Properties predicted by machine learning for known or invented materials (not first-principles results).

We ran ML-r2SCAN on lithium strontium copper oxide (LiSrCuO2) (C2/c) (remark: without LO-TO splitting) and found that its highest phonon wavenumber at q = 0 (without LO–TO splitting) is 651 1/cm. When Bi3SbS6 (Cmc21) is calculated with ML-r²SCAN+rVV10, the shear modulus is 13.9 GPa. We ran ML-r2SCAN on sodium orthotantalate (Na3TaO4) (P321) and found that its ε_inf is 2.91. When the interface of In0.625Al0.1875Ga0.1875As with Al0.8125Ga0.1875As0.375Sb0.625, pseudomorphic on In0.375Al0.625As(001) is calculated with ML-HSE06 with spin–orbit coupling (remark: this method failed a lab check), the conduction band lineup (Al0.8125Ga0.1875As0.375Sb0.625 measured from In0.625Al0.1875Ga0.1875As) is 0.74 eV.